Learned estimates of DFT results for real and hypothetical materials:

ML-GW (G0W0 from r2SCAN) run on VAsO₄ in I4₁/a finished: estimated band gap = 2.21 eV